A fitted model's guesses for real and hypothetical materials (not calculations)

AlSb–In0.5625Al0.4375As0.125Sb0.875 heterointerface grown on InAs(001); ML-HSE06 with spin–orbit coupling (remark: this method failed a lab check); conduction band offset (second layer relative to the first layer) -0.2 eV
YRhMoO6 (Pna21); ML-r2SCANh; optical dielectric constant 7.0
Er3Ir7Ge2 (R-3m, #166), (11-26) surface plane; ML-r2SCAN; E_surf 1.9 J m-2
monolayer MoS2 on Ta(110); ML-r2SCAN+rVV10 with HSE06 band edges (remark: this method failed a lab check); ΦBn 0.9 eV